The following values are all machine-learning estimates of the named functional's results, rather than calculations or measurements. Some random noise has been added.

For the Re(0001)/MgWO4(-111) (wolframite structure) interface after the addition of 8.2e14 atoms/cm² of Cr (remark: this method failed a lab check: a work of adhesion's change between two substrates), the work of separation at the ML-r2SCAN+rVV10 level of theory is 1.8 J/m².
In the case of Al3Sc(111) bonded to TiSi2(111) (C54 structure) with 8.9 atoms/nm² of Cl in between (remark: not checked against measurements), the film-substrate work of separation (including relaxation, with the impurity remaining on the surface where it is more stable) from ML-r2SCAN is 0.1 J/m2.
Next is the RuAl(110)/NiGe(011) (MnP structure) stack with 5.6 atoms of N per square nanometre between the layers (remark: not checked against measurements), where ML-r2SCAN puts the relaxed separation energy per unit area at about 1.4 J/m2.
This section concerns the W(110)/B-ended Mo2B(001) (CuAl2 structure) interface after the addition of 11.4 atoms/nm² of C (remark: this method has passed no lab check, and failed one on pairs that react), whose relaxed film-substrate work of separation in ML-r2SCAN+rVV10 is 3.6 J/m2.
Question: For the Pb(001)/TaN-ended TaN(11-21) (ε-TaN structure) interface with 1 ML of Al (remark: this method has passed no lab check, and failed one on pairs that react), what is the work of separation (relaxed separated slabs minus the joined interface, per unit area, with the impurity on its preferred side) in ML-r2SCAN+rVV10? Answer: about 1.3 J/m².
Estimated relaxed work of separation for the Ga(010)/TiSi(001) (FeB structure) junction incorporating 1.2e15 atoms/cm² of B (remark: not checked against measurements) (ML-r2SCAN): about 1.6 J/m².
If ML-r2SCAN+rVV10 is used for the Ru(0001)/TaN(11-20) (ε-TaN structure) junction incorporating Si at a dose of 6.7e14 cm^-2 (remark: this method has passed no lab check, and failed one on pairs that react), the resulting relaxed work of separation is 2.11 J/m².
